Surrogate-model predictions

Crystal; Theory; Remark; Work of separation [J/m^2]
tetragonal Sr2Nb5O9(001) deposited on AlB2-type YSi2(10-11); ML-estimated r2SCAN+rVV10; -; 0.9
interface between Cu(111) and Ta-terminated TaB2(0001); ML-estimated r2SCAN+rVV10; this method has passed no lab check, and failed one on pairs that react; 4.4